Surrogate-model predictions

V₃Ge(100) [Pm3̄n]/AgTaF₆(001) [P4₂/mcm] by ML-predicted r2SCAN+rVV10 (remark: this method failed a lab check: work of separation) => work of separation 1.5 J/m²
P-6m2 WC(10-10) on P63/mmc CuScO2(11-20) by ML-predicted r2SCAN+rVV10 (remark: this method failed a lab check: work of separation) => work of separation 1.4 J/m²